Surrogate-model predictions

TiAl(101) on RhSi(001) (FeSi structure) by ML-estimated r2SCAN+rVV10 (remark: this method has passed no lab check, and failed one on pairs that react) => separation work 3.53 J m⁻²
cubic CuBr (111)A on rhombohedral Al₂O₃ (0001) by ML-estimated r2SCAN+rVV10 => ideal work of separation (W_sep) 0.77 J m⁻²